Machine-learning estimates for materials that may not exist (not calculations).

Calculations on Ca4Zn5Si2Rh5 [I222] with ML-r²SCAN yield a compression modulus of 95 GPa.
Calculations on an Au(111) contact to 1L PbI2 with ML-r²SCAN+rVV10 yield a W_ad (unrelaxed) of 0.4 J m-2.
With ML-r²SCAN+rVV10, we obtain for HfO2-P2O5-Li2O-MgO glass (15.1 mol% P2O5, 10.7 mol% Li2O and 5 mol% MgO, balance HfO2) (remark: a learned potential made the glass) a tensile modulus of 103 GPa.
Calculations on NbNi3 on 3C-SiC(110) with ML-r²SCAN yield an interfacial energy γ of 1.8 J m-2.
Calculations on Si0.55Ti0.45OxNy glass (N/(N+O) = 0.18) with an ML model of a learned potential yield a mass density ρ_m of 3.1 g cm⁻³.
Calculations on the interface between Ta0.6Ti0.4O1.97N0.22 and Si with ML-r²SCAN with hybrid band edges (remark: a learned potential made the glass; this method failed a lab check) yield a conduction band offset (barrier for electrons) of 0.3 eV.
Calculations on In(101) on WSi-ended W5Si3(110) (W5Si3 structure) with ML-r²SCAN+rVV10 (remark: this method failed a lab check) yield a separation work of 2.5 J m-2.
With ML-r²SCAN, we obtain for the HfSiO4/largely disordered Zr3Ni interface (remark: a learned potential made the glass) a W_sep (unrelaxed) of 3.1 J m-2.
Calculations on amorphous Si61P39 oxide with ML-r²SCAN with HSE06's shift (remark: a learned potential made the glass; this method failed a lab check) yield a predicted optical band gap E_g from the Tauc plot of 7.7 eV.
With ML-r²SCAN, we obtain for a neutral silicon-site vacancy (V_{Si}) in Si2PtSn [Imm2] (Si-rich) a defect formation enthalpy ΔH_f of 0.8 eV.
Calculations on a nitrogen-on-oxygen substitution (N_{O}) in YOF [P4/nmm] (in the growth that favours it most) with ML-r²SCAN with HSE06 band edges (remark: further charges may be stable) yield a formation energy (E_F = E_g/2) of 1.3 eV.
With ML-r²SCAN, we obtain for a (101)-oriented surface of TaNiB2 [Pnma] a WF of 4.5 eV.
Calculations on a film of TaN(10-10) (P-6m2) on AlSb(110) with ML-r²SCAN+rVV10 with HSE06 band edges (remark: this method failed a lab check) yield an electron barrier height of 1.0 eV.
With ML-r²SCAN with hybrid band edges, we obtain for the interface between Al0.6Be0.4O1.3 and 4H-SiC (remark: a learned potential made the glass; this method failed a lab check) a conduction band offset (barrier for electrons) of 1.3 eV.
With ML-r²SCAN0, we obtain for Ba2Mg(AlO3)2 [C2/m] (remark: without LO-TO splitting) a highest Γ-point phonon frequency of 825 cm-1.
With ML-HSE06, we obtain for Sr3Ni2O6 [Pmmn] a predicted E_g of 1.3 eV.
With ML-r²SCAN, we obtain for Ge0.92Hf0.08O2 glass (remark: a learned potential made the glass) a static relative permittivity of 6.4.
Calculations on Zr3RuAl3Sn2 [P-62m] with ML-r²SCAN yield a plasma frequency of 2.7 eV.
Calculations on BaSrSbBr [R3m] with ML-r²SCAN+rVV10 yield a hole eff. mass of 1.8 m_e.
Calculations on a (021)-oriented surface of CuIn2N2(TaN4) [C2/c] with ML-r²SCAN yield an ionization potential of 4.8 eV.
Calculations on Pd2Ga in contact with Si(110), with segregated Al with ML-r²SCAN with HSE06 band edges (remark: this method failed a lab check) yield an electron barrier height of 0.6 eV.
Calculations on Pb2MnTiO6 [P21] with ML-HSE06 yield an ion-clamped dielectric constant of 6.3.
With ML-r²SCAN, we obtain for Ge0.73Sc0.16Mg0.11OxNy glass (N/(N+O) = 0.21) (remark: a learned potential made the glass) a predicted energy gap including band tails of 2.9 eV.
Calculations on Sc2ZrGe3 [I4/mmm] with ML-r²SCAN yield a room-temperature resistivity of 44 uOhm cm.